Machine-learning estimates, not calculations

ML-predicted r²SCAN+rVV10 gives a rhombohedral Ga₂O₃(011̄2)/orthorhombic Sr₂Ge(001) junction an interfacial work of separation of 1.46 J m-2.

ML-predicted r²SCAN+rVV10 gives Pnnm NiSb2(010) on Pm-3m TiRe(110) an interfacial work of separation of 2.69 J m-2.